Machine-learning estimates, not calculations

Q: What does ML-predicted r²SCAN+rVV10 give for hexagonal ZrNi3(10-10) on cubic SrTl(110)?
A: The work of separation is 2.46 J m⁻².

Task: estimate the ML-predicted r²SCAN+rVV10 result for tetragonal Co2B(101) on tetragonal SnO2(100) (remark: this method failed a lab check: work of separation).
Answer: work of separation 2.12 J m⁻²

Task: estimate the ML-predicted r²SCAN+rVV10 result for pyrite-type PdAs2(110) on hexagonal MoC(10-10).
Answer: work of separation 2.39 J m⁻²

Q: What does ML-predicted r²SCAN+rVV10 give for AlB2-type YSi2(10-11) on InSe(0001) (P-6m2) (remark: this method failed a lab check: work of separation)?
A: The work of separation is 0.32 J m⁻².

Q: What does ML-predicted r²SCAN+rVV10 give for cubic LuPd(100) on cubic PtAl(110)?
A: The work of separation is 4.04 J m⁻².

Q: What does ML-predicted r²SCAN+rVV10 give for Im-3m Li(100) on Fm-3m Cu(100)?
A: The work of separation is 2.09 J m⁻².

Task: estimate the ML-predicted r²SCAN+rVV10 result for orthorhombic W2C(111) on rock-salt PaN(100).
Answer: work of separation 3.51 J m⁻²

Q: What does ML-predicted r²SCAN+rVV10 give for I41/amd YSi2(001) on P-3m1 SrZn2P2(10-11) (remark: this method failed a lab check: work of separation)?
A: The work of separation is 0.88 J m⁻².